Approximate values: calculated results with some random noise added.

The approximate r2SCAN meta-GGA result for the band offset shift (Si₀.₅Ge₀.₅ − Si) of substitutional C on Ge or Si sites at the Si₀.₅Ge₀.₅/Si(110) interface (2D concentration of 0.6×10¹⁴ atoms per cm²) (remark: the alloy is an ordered stand-in) is -0.03 eV.
If approximate r²SCAN+rVV10 with HSE06 band edges is used for a bilayer with BiOCl on top of CdI₂ (remark: this method failed a lab check: barrier for holes), the resulting band offset VBM(CdI₂) − VBM(BiOCl) is 1.2 eV.
For a substitutional Be impurity (Ga or In site) at the In₀.₅Ga₀.₅P/GaAs(001) interface (2D concentration of 1.56×10¹⁴ atoms per cm²), the approximate r2SCAN meta-GGA interface segregation energy with respect to a bulk-like site in GaAs is about 0.0 eV.
If approximate r²SCAN+rVV10 with HSE06 band edges is used for NaBr(100) [Fm3̄m] on Mg₂Sn(111) [Fm3̄m], the resulting band offset VBM(NaBr) − VBM(Mg₂Sn) is about -4.47 eV.
Checked the approximate HSE06 hybrid DFT pairing energy (energy released on pairing) for neutral pair from neutral constituents for a magnesium dopant on a zinc site neighboring the zinc vacancy in zincite (zinc(II) oxide) and got about -0.12 eV.
The approximate r2SCAN meta-GGA value of the Em (3D) for Moᵢ migration in bixbyite yttrium(III) oxide (No. 206, q=+2, unpaired electrons: 2) (remark: If the spin changes on the way, to 4 unpaired electrons, the barrier in r2SCAN could be as low as 2.21 eV; If the spin changes on the way, to 4 unpaired electrons, the barrier in HSE06 could be as low as 2.28 eV) is 2.62 eV.
Within the approximate r2SCAN meta-GGA approximation, the energy of the lowest-lying structure found with net charge +3 and pair distance 3.87 Å, referenced to the closest pair for Nb on Ti's site next to a vacancy of O in anatase TiO2 (I41/amd) takes the value about -0.24 eV.
System: the interface between In₀.₅Ga₀.₅P and the GaAs(001) substrate; functional: approximate r2SCAN meta-GGA; band offset CBM(In₀.₅Ga₀.₅P) − CBM(GaAs): about 0.2 eV.
The approximate r2SCAN meta-GGA prediction for the Em (3D) of Hᵢ migration in rock salt magnesia (No. 225, q=-1) is about 1.27 eV.
Question: For vacancy-mediated magnesium diffusion on the platinum sublattice in fcc platinum (No. 225), what is the diffusion activation energy Q in approximate r2SCAN meta-GGA? Answer: about 1.71 eV.
Within the approximate r²SCAN (Ansatz, on VASP's structure) approximation, the ΦBn shift for sample 4 of the contact of amorphous Ti₀.₃₃(Si,Ge)0.67 on Si₀.₅Ge₀.₅ with Ge replaced by Se at plane 5, site 3 (1 Ge and 3 Si neighbours) takes the value about -0.25 eV.
For the energy of segregation from the bulk of sample 4 of the contact of amorphous Ti₀.₅₀(Si,Ge)0.50 on Si₀.₅Ge₀.₅ with Ge replaced by In at plane 4, site 3 (1 Ge and 3 Si neighbours), approximate HSE06 + spin-orbit coupling yields about -0.5 eV.
Next is Ti migration by the vacancy mechanism in Rh (Fm-3m, fcc, on Rh's site, paired with a vacancy of Rh), where approximate r2SCAN meta-GGA puts the vacancy formation energy at 1.79 eV.
Method: approximate r2SCAN meta-GGA; property: vacancy formation energy; structure: vacancy-mediated rhenium diffusion on the silver sublattice in fcc elemental silver (No. 225) (remark: The lowest form has the vacancy as far from the guest as the definition allows, so they may repel, and be kept together only by the definition); value: 1.2 eV.
